Estimates for ideal, clean interfaces

| compound | method | remark | work of separation [J m-2] |
|---|---|---|---|
| P4/nmm LaSF(001) on Pnma Sr3SiO(100) | ML-estimated r2SCAN+rVV10 | - | 0.8 |
| Pm-3m ScPt3(111) on P-6m2 WN(10-10) | ML-estimated r2SCAN+rVV10 | - | 2.1 |
| RuAl(110) on HfSi2(111) (C49 structure) | ML-estimated r2SCAN+rVV10 | this method has passed no lab check, and failed one on pairs that react | 4.1 |
| Fm3̄m Ag(100) on F4̄3m GaAs(110) | ML-estimated r2SCAN+rVV10 | this method failed a lab check: work of separation | 1.2 |
| P6₃/mmc Be(0001) on P3̄m1 CaMg₂Sb₂(0001) | ML-estimated r2SCAN+rVV10 | this method failed a lab check: work of separation | 1 |
| Fm3̄m Rh(100) on Fm3̄m LaN(100) | ML-estimated r2SCAN+rVV10 | this method failed a lab check: work of separation | 2.8 |
| P6̄2m CaAgAs(101̄0) on P6₃mc BeO(112̄0) | ML-estimated r2SCAN+rVV10 | - | 0.6 |
| Pm-3n Mo3Si(110) on Fm-3m NaF(100) | ML-estimated r2SCAN+rVV10 | this method failed a lab check: work of separation | 0.9 |
| Fm-3m TiC(100) on P-421m AgYTe2(001) | ML-estimated r2SCAN+rVV10 | this method failed a lab check: work of separation | 0.6 |
| Fm3̄m Cu(100) on Fd3̄m Ca₂Ta₂O₇(100) | ML-estimated r2SCAN+rVV10 | this method failed a lab check: work of separation | 0.8 |
| Pm3̄m YPt₃(110) on Pm3̄m LaMg(110) | ML-estimated r2SCAN+rVV10 | - | 4.7 |
| RuAl(110) on Li2CO3(001) (zabuyelite structure) | ML-estimated r2SCAN+rVV10 | this method failed a lab check: a work of adhesion's change between two substrates | 0.4 |
| P4/mmm CuAu(101) on R-3c ZnCO3(10-14) | ML-estimated r2SCAN+rVV10 | this method failed a lab check: work of separation | 0.8 |
| P4/nmm InBi(001) on P4/mmm NbIr(110) | ML-estimated r2SCAN+rVV10 | - | 2.4 |
| P4/mmm TiAlN2(001) [rock salt (100)] on Pa-3 CuS2(100) | ML-estimated r2SCAN+rVV10 | - | 2 |
| Fm3̄m ZrN(100) on P6₃/mmc Mo₂GaC(0001) | ML-estimated r2SCAN+rVV10 | - | 3 |
| Pm-3m ScAl3(110) on R-3 BaSnF6(11-20) | ML-estimated r2SCAN+rVV10 | this method failed a lab check: work of separation | 1.3 |
| P4/mmm Sr2Nb5O9(001) on C2/m BaBiO3(111) | ML-estimated r2SCAN+rVV10 | this method failed a lab check: work of separation | 2.6 |
| interface between Ta(110) and Si-ended La₂SiO₅(010) | ML-estimated r2SCAN+rVV10 | this method failed a lab check: a work of adhesion's change between two substrates | 1.4 |
| interface between CuAu(101) and LaInO₃(100) | ML-estimated r2SCAN+rVV10 | this method failed a lab check: a work of adhesion's change between two substrates | 1.2 |
| I4̄ Cu₂ZnSnSe₄(100) on Fm3̄m PbS(100) | ML-estimated r2SCAN+rVV10 | - | 0.4 |
| P6₃/mmc Mg(101̄1) on P3̄m1 Sb₂Te(0001) | ML-estimated r2SCAN+rVV10 | - | 0.7 |
| I4̄2m Cu₂CdSnTe₄(101) on F4̄3m ScNiBi(110) | ML-estimated r2SCAN+rVV10 | - | 1.5 |
| P6₃/mmc PtSn(101̄1) on I4/mmm Bi₂O₂Te(103) | ML-estimated r2SCAN+rVV10 | this method failed a lab check: work of separation | 1.3 |
| Pm3̄m LaCd(110) on P6₃/mmc LiO(112̄0) | ML-estimated r2SCAN+rVV10 | this method failed a lab check: work of separation | 5.3 |
| P6₃/mmc MnBi(101̄0) on I4₁/amd TiO₂(101) | ML-estimated r2SCAN+rVV10 | this method failed a lab check: work of separation | 0.4 |
| Pm3̄m Ba₃SnO(111) on Fm3̄m Ir(111) | ML-estimated r2SCAN+rVV10 | - | 2.8 |
| Fm3̄m TbAs(100) on Pnma Ru₄Si₃(001) | ML-estimated r2SCAN+rVV10 | - | 2.1 |
| Pnnm OsAs₂(010) on P6₃/mmc LiO(112̄0) | ML-estimated r2SCAN+rVV10 | - | 0.9 |
| P6₃/mmc Be(101̄0) on I4₁/amd ScVO₄(101) | ML-estimated r2SCAN+rVV10 | this method failed a lab check: work of separation | 1.4 |
| I4/mcm Ni2B(101) on Pnma Cr3C(001) | ML-estimated r2SCAN+rVV10 | - | 5.3 |
| P4̄2₁c Pd₄Se(001) on I4̄2d AgGaS₂(101) | ML-estimated r2SCAN+rVV10 | this method failed a lab check: work of separation | 1.8 |